C4 Hf1 V3 (110) (Pm-3m) was studied in ML-r²SCAN+rVV10, where its E<sub>surf</sub> equals 2.21 J/m2.
Within ML-r²SCAN, Hf3 O8 Sr2 (100) (C2/m) is found to have an E<sub>surf</sub> of 0.82 J/m2.
The (100) surface of C12H17NS2 (P21) was studied in ML-r²SCAN+rVV10, where its E<sub>surf</sub> equals 0.09 J/m2.
Within ML-r²SCAN, Nb3 S10 V2 (211) (I4/mcm) is found to have an E<sub>surf</sub> of 0.33 J/m2.
The (0001) surface of BaGeTeO6 (P312) was studied in ML-r²SCAN, where its E<sub>surf</sub> equals 0.90 J/m2.
Within ML-r²SCAN, Ir1 V2 (01-12) (P-3m1) is found to have an E<sub>surf</sub> of 3.01 J/m2.
The (21-2) surface of Ti7Ge2 (P2/c) was studied in ML-r²SCAN, where its E<sub>surf</sub> equals 1.95 J/m2.
Within ML-r²SCAN, Au8 In2 P1 (111) (P4/mmm) is found to have an E<sub>surf</sub> of 0.63 J/m2.
Within ML-r²SCAN, Cu1 Ga1 Hf1 (10-13) (P6<sub>3</sub>/mmc) is found to have an E<sub>surf</sub> of 1.83 J/m2.
Mo5 Os1 Ta6 (103) (Immm) was studied in ML-r²SCAN, where its E<sub>surf</sub> equals 3.32 J/m2.
Within ML-r²SCAN+rVV10, Hg1 In1 Li1 Te3 (010) (Cc) is found to have an E<sub>surf</sub> of 0.33 J/m2.
The (20-21) surface of Sc3Ga3Y2 (P-62m) was studied in ML-r²SCAN, where its E<sub>surf</sub> equals 1.30 J/m2.
Co5 Mn24 (111) (C2) was studied in ML-LDA, where its E<sub>surf</sub> equals 3.23 J/m2.
Within ML-PBEsol, Au1 Cu5 Sc6 (100) (Cmmm) is found to have an E<sub>surf</sub> of 1.47 J/m2.
Be2 Cu1 Ga1 Te4 (102) (I-42m) was studied in ML-r²SCAN+rVV10, where its E<sub>surf</sub> equals 0.55 J/m2.
The (021) surface of Y2PbO (Cmmm) was studied in ML-r²SCAN, where its E<sub>surf</sub> equals 0.82 J/m2.